Surrogate-model predictions

Crystal & Symmetry & Case & Theory & Remark & Result \\
\hline
monoclinic HfO2 & P21/c & Li_i interstitial beside a P_O substitution & ML-HSE06 & shallow levels aren't counted & +4/+2 charge-state transition energy above the VBM 2.19 eV \\
fluorite CaF2 & - & Au_int carrying total charge +2 & ML-predicted HSE06 & - & migration barrier 1.92 eV \\
wurtzite BeO & - & nearest-neighbor pair of a Cu interstitial and a Cl atom at an interstitial site & estimated HSE06 & - & fixed-charge binding energy (q = -4) 0.62 eV \\
zinc-blende CdTe & - & nearest-neighbour pair of substitutional Be on the Cd site and a single P atom replacing Te & surrogate HSE06 & - & neutral-state association energy -0.05 eV \\
theta-Al2O3 & - & Ag-on-Al substitution and Se occupying one O site side by side & ML-predicted HSE06 & shallow levels aren't counted & position of the 0/-1 level above the VBM 2.41 eV \\
sphalerite ZnSe & - & Hf on Zn's site next to interstitial H & surrogate HSE06 & shallow levels aren't counted & transition level above valence band (+3/+1) 0.66 eV \\
quartz (SiO2) & P3221 & nearest-neighbor pair of a vacant O site and Nb on the Si site & ML-predicted HSE06 & - & binding energy for Nb_Si(+1) + v_O(+2) → Nb_Si–v_O(+3) -0.73 eV \\
cubic Y2O3 & - & Ca on Y's site next to interstitial Fe & estimated HSE06 & - & energy lowering upon pairing, Ca_Y(-1) + Fe_i(+3) → Ca_Y–Fe_i(+2) 1.3 eV \\
4H-SiC & - & Ge on Si's site next to Li on C's site & surrogate HSE06 & - & binding energy for Ge_Si(0) + Li_C(+2) → Ge_Si–Li_C(+2) 0.41 eV \\
HfZrO4 & Pc & S-on-O substitution and Al substituting for Zr side by side, an ordered alloy & estimated HSE06 & - & binding energy (positive if they attract) (Al_Zr(-1) + S_O(+2) → Al_Zr–S_O(+1)) 1.73 eV \\
tetragonal SrTiO3 & - & nearest-neighbor pair of Y on the Ti site and a Nb atom occupying a Sr site & ML-HSE06 & shallow levels aren't counted & E_C − ε(+1/0) 0.55 eV \\
molybdenite (MoS2) & P63/mmc & single P atom replacing S as a nearest neighbour of the In_Mo substitutional defect & ML-HSE06 & - & binding energy, neutral complex from neutral partners 0.36 eV \\
cubic BN & - & Mg substituting for B adjacent to the Lu_B substitutional defect & estimated HSE06 & - & neutral binding energy 1.04 eV \\
NiSi & Pnma & Pd(Si) diffusing via V(Si), orthorhombic & ML-r2SCAN & - & rate-limiting migration barrier 1.73 eV \\
rutile TiO2 & - & substitutional Sc on the Ti site and the B_Ti substitutional defect side by side & surrogate HSE06 & shallow levels aren't counted & energy of the +1/0 transition above the valence band top 0.46 eV \\
zinc-blende SiGe & - & C_i-O_i pair, an ordered alloy & ML-HSE06 & - & fixed-charge binding energy (q = -1) 0.91 eV \\
ZnO & P63mc & mobile interstitial Mn carrying total charge +1, wurtzite & surrogate r2SCAN & - & rate-limiting migration barrier 0.75 eV \\
beta-Ga2O3 & C2/m & Na_Ga substitutional defect immediately neighbouring Be at a site normally held by Ga & surrogate HSE06 & - & Fermi-level-dependent binding energy at the host's own trapped hole's level 0.93 eV \\
Cu2O & Pn-3m & 0 state of interstitially diffusing Ge, cuprite & ML-HSE06 & - & migration barrier 0.54 eV \\
cubic diamond (C) & - & O at an interstitial site and Be at a site normally held by C on neighbouring sites & estimated HSE06 & - & binding energy (positive if they attract) (between neutral defects) 3.89 eV \\
zircon-type ZrSiO4 & - & Sc_Zr substitutional defect immediately neighbouring Ga substituting for Si & ML-estimated HSE06 & - & binding energy (positive if they attract) (between neutral defects) 0.47 eV \\
zinc-blende GaAs & F-43m & P_Ga substitutional defect with an extra Li atom between lattice sites as its nearest neighbour & surrogate HSE06 & - & complex binding energy, P_Ga(0) + Li_i(+1) → P_Ga–Li_i(+1) 0.39 eV \\
wurtzite gallium mononitride & P6$_{3}$mc & tungsten-on-gallium substitution adjacent to vanadium in an interstitial position & surrogate HSE06 hybrid DFT & - & binding energy E$_{b}$ for W$_{Ga}$ (q = +2) + vanadium$_{i}$ (q = +2) ⇌ (W$_{Ga}$-vanadium$_{i}$) (q = +4) (positive means attraction) -1.22 eV \\
bixbyite In2O3 & - & nearest-neighbour configuration of the Ge_In substitutional defect and Li occupying one In site & estimated HSE06 & - & pair binding energy (Ge_In(+1) + Li_In(0) → Ge_In–Li_In(+1)) 0.49 eV \\
rhombohedral perovskite lanthanum aluminate & - & substitutional F on the O site complexed with an interstitial vanadium atom & surrogate HSE06 & - & binding energy (positive if they attract) (F_O(+1) + vanadium_i(-1) → F_O–vanadium_i(0)) 0.5 eV \\
silicon & - & diffusing Br interstitials, q = -1 & ML-r2SCAN & - & diffusion barrier 1.17 eV \\
diamond-cubic Ge & Fd-3m & nearest-neighbour configuration of one P atom in place of a host Ge atom and Au occupying one Ge site & surrogate HSE06 & - & energy gain upon Au_Ge(-1) + P_Ge(+1) → Au_Ge–P_Ge(0) 0.7 eV \\
InGaZnO4 & P2/m & Cr_i-F_i complex, an ordered alloy & ML-HSE06 & - & binding energy (positive if they attract) (Cr_i(+3) + F_i(0) → Cr_i–F_i(+3)) 1.07 eV \\
wurtzite AlN & - & single Ta atom replacing Al and substitutional Be on the Al site on neighbouring sites & estimated HSE06 & shallow levels aren't counted & location of ε(+1/0) above the valence band edge 4.08 eV \\
bixbyite Sc2O3 & - & one Li atom in an interstitial position paired with one S atom in place of a host O atom at nearest-neighbour distance & ML-predicted HSE06 & shallow levels aren't counted & thermodynamic 0/-1 level above the valence band 5.38 eV \\
ZrO2 & P42/nmc & vanadium migration by the interstitial mechanism, tetragonal, charge +5 & ML-HSE06 & - & migration barrier 2.38 eV \\
bulk 2H-WSe2 & - & In_W-Ta_W complex & ML-predicted HSE06 & - & binding energy in the neutral charge state 0.26 eV \\